ML-HSE predicts that a (011)-oriented Y(NH3)Br3 surface [No. 2] (from the bulk band edges) has an ionization energy of 7.60 eV.